Machine-learning estimates, not calculations

monoclinic ZrO2, F occupying one O site and the Ni_i defect side by side by ML-predicted HSE06 -> fixed-charge binding energy (q = +1) 0.19 eV